Machine-learning estimates, not calculations

surrogate HSE06 gives Zr at a Hf site beside W on the Hf site in polar orthorhombic HfO2 (space group Pca21) (remark: shallow levels aren't counted) a -3/-4 charge-state transition energy above the VBM of 5.4 eV.

surrogate HSE06 predicts that substitutional B on the C site next to one Pd atom in place of a host Si atom in 3C-SiC (remark: shallow levels aren't counted) has a transition level above valence band (+1/0) of 0.62 eV.

surrogate HSE06 predicts that the Ca_La-N_i complex in rhombohedral LaAlO3 (remark: shallow levels aren't counted) has a transition level above valence band (0/-1) of 2.54 eV.

estimated HSE06 gives a complex of Cr at an interstitial site and Cu at an interstitial site at nearest-neighbour separation in θ-Al2O3 (remark: shallow levels aren't counted) a position of the 0/-1 level above the VBM of 5.96 eV.